At the ML-HSE06 with spin–orbit coupling level, a ZnSTe (56.25% Te)/SiGe (40.625% Ge) heterostructure, coherently strained to (001)-oriented Si (remark: this method failed a lab check) shows an electron barrier from the first layer into the second of -0.3 eV.